- CdSe in F-43m, no. 216, point defect Br_Se: ML-HSE06 (remark: further charges may be stable) (+/0) level relative to the valence band maximum 1.49 eV
- Sr6Te2SeO3 in P4/nmm, no. 129, point defect I_O: ML-HSE06 (remark: further charges may be stable) (+/0) level relative to the valence band maximum 2.76 eV